# Output of a DFT surrogate for real and hypothetical materials (not calculations)

B-terminated MgB₂ (0001) with an Ir (001) overlayer was studied in ML-r2SCAN+rVV10 (remark: this method failed a lab check), where its work of separation equals 5.76 J/m².